Compound, Method, Remark, Result
InAlAs (In content 25%)/MgSe grown on Al0.6875Ga0.3125As(110), ML-HSE06 + spin-orbit coupling, this method failed a lab check, barrier height for holes going from In0.25Al0.75As to MgSe 1.63 eV
AlAs0.625Sb0.375/In0.4375Al0.5625As on AlAs0.875Sb0.125(001), ML-HSE06 + spin-orbit coupling, this method failed a lab check, barrier height for holes going from AlAs0.625Sb0.375 to In0.4375Al0.5625As 0.29 eV
InAsP (P content 31.25%)/In0.75Ga0.25P0.75Sb0.25 grown on InP(001), ML-HSE06 + spin-orbit coupling, this method failed a lab check, barrier height for holes going from InAs0.6875P0.3125 to In0.75Ga0.25P0.75Sb0.25 -0.09 eV
In0.5Al0.1875Ga0.3125As/In0.8125Al0.1875P on Hg0.375Cd0.625S(001), ML-HSE06 + spin-orbit coupling, this method failed a lab check, barrier height for holes going from In0.5Al0.1875Ga0.3125As to In0.8125Al0.1875P 0.40 eV